monolayer PtTe2 on Ni(100) | ML-r²SCAN+rVV10 | rigid work of separation: 1.89 J m-2